Approximate values from a learned model for materials that may not exist

Within ML-hybrid DFT (HSE06), Mg2CdSe3 in Cc is found to have an optical permittivity ε_opt of 4.74.

Within ML-DFT (r2SCAN), Fe4Ga2AlNb4Sb in I-42d is found to have a ΔEf of -0.21 eV atom⁻¹.